Ga12Te2S (I-4); ML-r2SCAN; average linear thermal expansivity at T = 300 K 12.4 ppm/K
LaMnPO6 (P312); ML-r2SCAN, quasi-harmonic to first order; α$_V$/3 at 300 K (r2SCAN) 3.9 ppm/K
cubic Hf$_3$CTe (Pm$\bar{3}$m); ML-r2SCAN, quasi-harmonic to first order; α$_V$/3 at 300 K (r2SCAN) 8.5 ppm/K
orthorhombic U$_3$Co$_2$Ge$_7$ (Cmmm); ML-r2SCAN, quasi-harmonic to first order; α$_V$/3 at 300 K (r2SCAN) 12.1 ppm/K
orthorhombic LaFe$_3$Si$_2$Ru$_3$C$_2$ (Amm2); ML-r2SCAN; average linear thermal expansivity at T = 300 K 7.4 ppm/K
rhombohedral BiInTe$_2$ (R$\bar{3}$m); ML-r2SCAN+rVV10, quasi-harmonic to first order; α$_V$/3 at 300 K (r2SCAN) 21.7 ppm/K
tetragonal NdAlGe (I4$_1$md); ML-r2SCAN, quasi-harmonic to first order; α$_V$/3 at 300 K (r2SCAN) 10.9 ppm/K
cubic NiTe (P2$_1$3); ML-r2SCAN, quasi-harmonic to first order; α$_V$/3 at 300 K (r2SCAN) 14.9 ppm/K
V2WTi (Fm-3m); ML-r2SCAN, quasi-harmonic to first order; α$_V$/3 at 300 K (r2SCAN) 6.9 ppm/K
tetragonal LiCu$_2$InS$_4$ (I$\bar{4}$2m); ML-r2SCAN; average linear thermal expansivity at T = 300 K 9.1 ppm/K
triclinic Sr$_5$BP$_9$ (P$\bar{1}$); ML-r2SCAN; average linear thermal expansivity at T = 300 K 12.3 ppm/K
CaInGa3P4 (Cmc21); ML-r2SCAN; average linear thermal expansivity at T = 300 K 9.4 ppm/K
triclinic NbMoAs$_2$S$_4$ (P$\bar{1}$); ML-r2SCAN+rVV10, quasi-harmonic to first order; α$_V$/3 at 300 K (r2SCAN) 9.2 ppm/K
tetragonal WC (I4$_1$/amd); ML-r2SCAN; average linear thermal expansivity at T = 300 K 4.1 ppm/K
hexagonal Pd$_{10}$In$_3$Bi$_3$ (P$\bar{6}$2m); ML-r2SCAN+rVV10, quasi-harmonic to first order; α$_V$/3 at 300 K (r2SCAN) 14.7 ppm/K
orthorhombic Hf$_5$Bi (Cmmm); ML-r2SCAN, quasi-harmonic to first order; α$_V$/3 at 300 K (r2SCAN) 9.1 ppm/K
ScPdPt2 (P4/mmm); ML-r2SCAN, quasi-harmonic to first order; α$_V$/3 at 300 K (r2SCAN) 10.0 ppm/K
orthorhombic Li$_8$Pa$_9$O$_5$ (Pmmn); ML-r2SCAN; average linear thermal expansivity at T = 300 K 13.7 ppm/K
SrAuSb (P63/mmc); ML-r2SCAN+rVV10; average linear thermal expansivity at T = 300 K 14.6 ppm/K
cubic BaZn$_3$Se$_4$ (P$\bar{4}$3m); ML-r2SCAN; average linear thermal expansivity at T = 300 K 10.7 ppm/K
monoclinic MgWO$_4$ (P2/c); ML-r2SCAN; average linear thermal expansivity at T = 300 K 7.4 ppm/K
rhombohedral TmInB$_3$ (R$\bar{3}$m); ML-r2SCAN, quasi-harmonic to first order; α$_V$/3 at 300 K (r2SCAN) 8.7 ppm/K
Ag2OsCl6 (R-3); ML-r2SCAN+rVV10, quasi-harmonic to first order; α$_V$/3 at 300 K (r2SCAN) 23.0 ppm/K
monoclinic Y$_6$InFeO$_{12}$ (Cc); ML-r2SCAN; average linear thermal expansivity at T = 300 K 7.0 ppm/K